Formula & Space group & Theory & Density [g/cm³] \\
\hline
Ti$_5$RhTa$_9$ & I4mm & ML-DFT (r2SCAN) & 13 \\
Zn$_3$CoSe$_4$ & Pmc2$_1$ & ML-vdW-DF-cx & 5.4 \\